Estimated by a model fitted to DFT

| compound | theory | remark | work of separation W_sep [J m-2] |
|---|---|---|---|
| TaN(10-11) (P-6m2)/columbite-type CaNb2O6(100) interface | estimated r²SCAN+rVV10 | this method failed a lab check: work of separation | 2.49 |
| cubic NaCl(110)/orthorhombic SrZrO3(001) interface | estimated r²SCAN+rVV10 | - | 1.09 |